Within ML-r2SCAN+rVV10, Si at infinite dilution in rhombohedral arsenic (R3̄m, No. 166) is found to have a heat of solution with respect to the pure elemental solute of 0.36 eV.

A dilute Ag solute in Zr (P63/mmc) was studied in ML-r2SCAN, where its heat of solution with respect to the pure elemental solute equals 0.29 eV.

Ta at infinite dilution in silver was studied in ML-r2SCAN, where its heat of solution with respect to the pure elemental solute equals 2.21 eV.

Nb at infinite dilution in cubic tungsten (Pm3̄n, No. 223) was studied in ML-r2SCAN, where its heat of solution with respect to the pure elemental solute equals 0.05 eV.